{"compound": "a-Ga0.6La0.4O1.5/4H-SiC interface", "method": "ML-r2SCAN with hybrid band edges", "remark": "a learned potential made the glass; this method failed a lab check", "ΔE_c (Ga0.6La0.4O1.5 relative to 4H-SiC) [eV]": -0.13}
{"compound": "a-Al0.8Nb0.2O1.7/GaN interface", "method": "ML-r2SCAN with hybrid band edges", "remark": "a learned potential made the glass; this method failed a lab check", "ΔE_c (Al0.8Nb0.2O1.7 relative to GaN) [eV]": 1.91}
{"compound": "amorphous Ta0.6Si0.4O2.3 on 4H-SiC", "method": "ML-r2SCAN with hybrid band edges", "remark": "a learned potential made the glass; this method failed a lab check", "ΔE_c (Ta0.6Si0.4O2.3 relative to 4H-SiC) [eV]": 0.79}
{"compound": "a-Sr0.6Zr0.4O1.02P0.25/GaN interface", "method": "ML-r2SCAN with hybrid band edges", "remark": "a learned potential made the glass; this method failed a lab check", "ΔE_c (Sr0.6Zr0.4O1.02P0.25 relative to GaN) [eV]": 1.39}
{"compound": "amorphous Be0.5Zr0.5O1.09N0.27 on SiGe", "method": "ML-r2SCAN with hybrid band edges", "remark": "a learned potential made the glass; this method failed a lab check", "ΔE_c (Be0.5Zr0.5O1.09N0.27 relative to SiGe) [eV]": 1.53}
{"compound": "a-P0.7La0.3O2.2/GaSb interface", "method": "ML-r2SCAN with hybrid band edges", "remark": "a learned potential made the glass; this method failed a lab check", "ΔE_c (P0.7La0.3O2.2 relative to GaSb) [eV]": 4.00}
{"compound": "a-Ti0.7Ga0.3O1.85/monolayer MoSe2 interface", "method": "ML-r2SCAN with hybrid band edges", "remark": "a learned potential made the glass; this method failed a lab check", "ΔE_c (Ti0.7Ga0.3O1.85 relative to MoSe2) [eV]": 0.31}
{"compound": "a-Nb0.5Y0.5O1.71N0.19/InGaAs2 interface", "method": "ML-r2SCAN with hybrid band edges", "remark": "a learned potential made the glass; this method failed a lab check", "ΔE_c (Nb0.5Y0.5O1.71N0.19 relative to InGaAs2) [eV]": 1.81}